* Y6Cu2O (P21/c): ML-r2SCAN resistivity times mean free path along worst axis 55 ×10⁻¹⁶ Ω m²